Predictions of a model fitted to DFT for real and hypothetical materials (not calculations).

Task: estimate the ML-r2SCAN+rVV10 with HSE06 band edges result for the scheelite-structured BaWO4 (001)–Cu3Au (111) interface.
Answer: n-type barrier height 2.30 eV

Task: estimate the ML-r2SCAN+rVV10 with HSE06 band edges result for Ta(110) on PbO(001) (litharge structure).
Answer: n-type barrier height 0.52 eV